Values estimated by a neural network for materials that may not exist:

We ran ML-r²SCAN+rVV10 with HSE06 band edges on monolayer PtTe2 on Re(10-10) (remark: this method failed a lab check) and found that its Schottky barrier height for electrons is 1.1 eV.
We ran ML-HSE06 + SOC on the GaP/GaAs1−xSbx (x = 0.875) interface (substrate: InAs(110)) (remark: this method failed a lab check) and found that its conduction band lineup (GaAs0.125Sb0.875 measured from GaP) is 0.6 eV.
When PtLa3C (space group Pm-3m) is calculated with ML-r²SCAN, quasi-harmonic to first order, the direction-averaged linear expansion coefficient α_L(300 K) computed with the r2SCAN functional is 9 ppm/°C.
We ran ML-HSE06 + SOC on the In0.25Ga0.75As0.625Sb0.375/AlSb interface (substrate: InP(001)) (remark: this method failed a lab check) and found that its valence band lineup (In0.25Ga0.75As0.625Sb0.375 measured from AlSb) is 0.0 eV.
When NbSn3 (space group P-4m2) is calculated with ML-DFT (PBEsol), the electron-phonon resistivity at 300 K is 78 uOhm cm.
When the Mg2AcS (0 0 1) surface (space group Cmcm) is calculated with ML-r2SCAN meta-GGA, the electron work function is 3.1 eV.
We ran ML-r2SCAN meta-GGA on amorphous Ni0.5Hf0.36Nb0.14 (remark: a learned potential made the glass; the modulus is about 15% above a fully relaxed glass's) and found that its modulus of elasticity is 107 GPa.
When ZnGeP2(100) (I-42d) grown on ZnGeN2(010) (Pna2_1) is calculated with ML-r²SCAN+rVV10 (remark: this method failed a lab check), the work of separation W_sep is 1.5 J m-2.
We ran ML-HSE06 hybrid DFT on the MoW3Al2Tl2O16 (01-14) surface (space group P3m1) (from the bulk band edges) and found that its ionization potential is 8.4 eV.
We ran ML-r²SCAN, quasi-harmonic to first order on Rh4SbTe3 (space group P63/mmc) and found that its direction-averaged linear expansion coefficient α_L(300 K) computed with the r2SCAN functional is 13 ppm/°C.
When the RuNaO3 (0 1 0) surface (space group Imma) is calculated with ML-r2SCAN meta-GGA, the electron work function is 4.9 eV.
When BeSr2As2 (space group Ibam) is calculated with ML-HSE06 hybrid DFT, the predicted band gap is 1.4 eV.
When MoOSeCl7 (space group P-1) is calculated with ML-HSE06 hybrid DFT, the predicted band gap is 2.6 eV.
We ran ML-r²SCAN+rVV10 on ZnSr2P2 (space group Cmc2_1) and found that its electron effective mass m* is 0.3 m_e.
When SrLaZnRuO6 (space group P21) is calculated with ML-r2SCAN meta-GGA, the modulus of rigidity is 64 GPa.
When P42/mnm MnO2(110) on P-3m1 BaMg2Sb2(10-11) is calculated with ML-r²SCAN+rVV10 with HSE06 band edges, the valence band lineup (MnO2 measured from BaMg2Sb2) is -1.6 eV.
We ran ML-r2SCAN meta-GGA on the (11-21) surface of SrFe2Rh3 (space group P6/mmm) and found that its electron work function is 3.8 eV.
We ran ML-r²SCAN+rVV10 with HSE06 band edges on the Ir(111)–MgF2(100) (rutile structure) interface and found that its Schottky barrier height for electrons is 3.5 eV.
When Ag8Ga6CrLa12 (space group Cm) is calculated with ML-r2SCAN meta-GGA, the predicted band gap is 0.0 eV.
We ran ML-r2SCAN meta-GGA on MgTeO2 (space group I-42d) and found that its optical dielectric constant calculated with r2SCAN is 4.3.
We ran ML-r²SCAN+rVV10 on Pb(111) on SrSnO3(001) (orthorhombic perovskite structure) (remark: this method failed a lab check) and found that its work of separation W_sep is 0.8 J m-2.
When Ag2MoO4(110) (Fd-3m) deposited on SnS(100) (Pnma) is calculated with ML-r²SCAN+rVV10 with HSE06 band edges, the valence band lineup (Ag2MoO4 measured from SnS) is -1.3 eV.
We ran ML-r²SCAN+rVV10 on BaNb7O9(001) (P4/mmm) grown on ZrSiS(001) (P4/nmm) (remark: this method failed a lab check) and found that its work of separation W_sep is 0.9 J m-2.
When amorphous In75Fe11Si7Ge7 oxide is calculated with ML-r²SCAN+rVV10 (remark: a learned potential made the glass), the modulus of elasticity is 103 GPa.
We ran ML-r2SCAN meta-GGA on Ni3Co3FeMn3Ge3 (space group P-62m) and found that its bulk elastic modulus is 166 GPa.
When the InTi3O (1 3 0) surface (space group Cmcm) is calculated with ML-RPBE, the *OH adsorption energy ΔE from RPBE is -1.8 eV.
We ran ML-r²SCAN+rVV10 with HSE06 band edges on the monolayer arsenene/Au(111) interface (remark: this method failed a lab check) and found that its Schottky barrier height for electrons is 0.7 eV.
When ordered ZnS0.75Se0.25 (space group P-43m) is calculated with an ML model of a calculation of effective masses (r²SCAN on HSE06's structure, without spin-orbit coupling), the average effective mass of holes is 0.8 m_e.
We ran ML-r2SCAN meta-GGA on the Ru2Cu5Zn6Y17 (1 0 0) surface (space group P-1) and found that its γ_surf is 1.2 J m-2.
When Mn2CrGeN (space group P-4m2) is calculated with ML-r2SCAN meta-GGA, the formation energy per atom is -0.4 eV atom⁻¹.
When the Cd(0001)–HfSiO4(101) (zircon structure) interface is calculated with ML-r²SCAN+rVV10 with HSE06 band edges, the Schottky barrier height for electrons is 3.3 eV.
When TiZr2Si (space group Pmn2_1) is calculated with ML-r2SCAN meta-GGA, the modulus of rigidity is 63 GPa.